tetragonal Ca3BN3(110) on an orthorhombic SiSe2(010) substrate by ML-r2SCAN+rVV10 (remark: this method failed a lab check) => work of separation per unit area 0.40 J/m2
orthorhombic SrCO3(001) on a γ-Bi2MoO6(110) substrate, coincidence cell 2 by ML-r2SCAN+rVV10 (remark: this method failed a lab check) => work of separation per unit area 0.76 J/m2